Crystal & Symmetry & Functional & Result \\
\hline
Sn(100) on SrHfO3(001) & - & ML-r2SCAN+rVV10 with HSE06 band edges & electron barrier height 1.86 eV \\
tetragonal Ta2WRu5B2 & No. 127 & ML-r²SCAN & modulus of rigidity (G) 169 GPa \\